# Surrogate-model predictions for materials that may not exist (not calculations)

amorphous SiO₂/HfO₂ interface modified by a layer of thulium oxide by ML-r2SCAN (remark: a learned potential made the glass; this method failed a lab check; the HfO2 is largely crystalline) → shift in threshold voltage -0.24 V
Sr₄Pb₄RhAl₃V₄O₂₄ in P4̄3m, #215 by ML-HSE06 → predicted bandgap energy 2.6 eV
BaNb₂O₆ (barium metaniobate) in C2/c, #15, (1 0 1̄) face, from the bulk band edges by ML-HSE06 → valence band maximum below the vacuum level 7.5 eV
amorphous Ti38Ge35Fe27 oxide by ML-r2SCAN (remark: a learned potential made the glass) → low-frequency dielectric constant 14
V3Nb on amorphous SiO2 by ML-r2SCAN (remark: a learned potential made the glass; this method failed a lab check) → Φ_m,eff 3.9 eV
amorphous hafnium aluminum oxynitride (Al/(Hf+Al) = 0.32, N/(N+O) = 0.12) by ML-r²SCAN+rVV10 (remark: a learned potential made the glass) → volumetric mass density 8.0 g/cm³
Y₈Cu₇O₁₉ in C2/c, #15 by ML-r2SCAN → hole effective mass 6 mₑ
CoAs₃ (cobalt triarsenide) in P3m1, #156 by ML-r2SCAN → modulus of elasticity in shear 77 GPa
MoO₃ (molybdenum trioxide) in P2₁/c, #14, neutral O monovacancy, O-rich limit by ML-r2SCAN → E_form 2.7 eV
Hg₂ZnTeS₂ in Cmc2₁, #36 by ML-r²SCAN and r²SCAN+rVV10 → total (electronic + ionic) dielectric constant 17
PdCl₄ (palladium tetrachloride) in P2₁/c, #14 by ML-r²SCAN+rVV10 (remark: without LO-TO splitting) → maximum zone-center phonon frequency (no LO-TO splitting) 390 cm⁻¹
TeS₅ in C2, #5, Br incorporated on the S sublattice by ML-HSE06 (remark: further charges may be stable) → (0/-) CTL above the VBM 1.3 eV